These calculated values have been blurred a little, so none is exact.

Checked the approximate HSE06 hybrid DFT pair binding energy for neutral defects (isolated defects minus complex) for a vacancy of O next to interstitial H in HfSiO4 (I41/amd) and got 2.56 eV.
[approximate HSE06 hybrid DFT] The pair binding energy for neutral defects (isolated defects minus complex) for an O–B defect pair (O_C–B_C) in carbon (C) (Fd-3m, cubic) is about 4.84 eV.
In the case of a Ti–P defect pair (Ti_Si–P_Si) in 4H-silicon carbide, the pair binding energy for neutral defects (isolated defects minus complex) from approximate HSE06 hybrid DFT is about 0.49 eV.
For the pair binding energy for neutral defects (isolated defects minus complex) for Li on Ga's site next to Sc on Ga's site in wurtzite GaN (P63mc), the approximate HSE06 hybrid DFT value is -0.03 eV.
Approximate HSE06 hybrid DFT puts the pair binding energy for neutral defects (isolated defects minus complex) for C on Si's site next to interstitial O in β-Si3N4 (P63/m) (remark: C_Si–O_i(0) can rearrange into a lower defect; C_Si–O_i can rearrange into a lower defect) at about 1.1 eV.
We report the approximate HSE06 hybrid DFT pair binding energy for neutral defects (isolated defects minus complex) for a P–Au defect pair (P_Si–Au_Si) in diamond cubic silicon (Fd-3m, cubic) as 1.44 eV.
The pair binding energy for neutral defects (isolated defects minus complex) that approximate HSE06 hybrid DFT assigns to a vacancy–Al defect pair (V_O–Al_Ga) in β-gallium(III) oxide is about 0.56 eV.
The entry for an O–F defect pair (O_N–F_N) in wurtzite gallium(III) nitride (P63mc, hexagonal) records the approximate HSE06 hybrid DFT pair binding energy for neutral defects (isolated defects minus complex) as about 0.68 eV.
For an O–Zr defect pair (O_i–Zr_Hf) in m-hafnia, we find the approximate HSE06 hybrid DFT pair binding energy for neutral defects (isolated defects minus complex) to be -0.1 eV.
Next is Sn on Ge's site next to interstitial F in diamond-cubic Ge (Fd-3m), where approximate HSE06 hybrid DFT puts the pair binding energy for neutral defects (isolated defects minus complex) at -0.15 eV.
The pair binding energy for neutral defects (isolated defects minus complex) that approximate HSE06 hybrid DFT assigns to a N–Ge defect pair (N_O–Ge_Ga) in β-gallium(III) oxide (C2/m, monoclinic) is about 2.6 eV.
For a Si–C defect pair (Si_Ge–C_Ge) in diamond-cubic germanium, the approximate HSE06 hybrid DFT pair binding energy for neutral defects (isolated defects minus complex) is 0.2 eV.
Within the approximate HSE06 hybrid DFT approximation, the pair binding energy for neutral defects (isolated defects minus complex) for Ga on Sb's site next to a vacancy of Sb in zinc-blende GaSb (F-43m) (remark: Ga_Sb–v_Sb(0) may not be converged; Ga_Sb–v_Sb can rearrange into a lower defect; Ga_Sb(0) may not be converged; v_Sb can rearrange into a lower defect) takes the value 1.05 eV.
For a Si–P defect pair (Si_C–P_C) in 4H-silicon carbide (P63mc, hexagonal), the pair binding energy for neutral defects (isolated defects minus complex) at the approximate HSE06 hybrid DFT level of theory is 0.4 eV.
Our approximate HSE06 hybrid DFT estimate of the pair binding energy for neutral defects (isolated defects minus complex) for S on Ge's site next to interstitial H in diamond-cubic Ge (Fd-3m) is 1.3 eV.
We consider B on Si's site next to interstitial H in Si2N2O (Cmc21), for which the approximate HSE06 hybrid DFT pair binding energy for neutral defects (isolated defects minus complex) is 4.78 eV.
